Estimated by a model fitted to DFT

RbCaF₃ (100) [Pm3̄m]/SnO (001) [P4/nmm] stack / ML-predicted r2SCAN+rVV10 / work of separation per unit area: 0.2 J/m^2
Fm-3m NiSi2(110) on Fddd Sc2Se3(001) / ML-predicted r2SCAN+rVV10 (remark: this method failed a lab check: work of separation) / work of separation per unit area: 0.9 J/m^2
NbP (001) [I4₁md]/Hf₃AlN (001) [Cmcm] stack / ML-predicted r2SCAN+rVV10 / work of separation per unit area: 3.9 J/m^2
Tc (0001) [P6₃/mmc]/Ti₅Si₃ (0001) [P6₃/mcm] stack / ML-predicted r2SCAN+rVV10 / work of separation per unit area: 4.9 J/m^2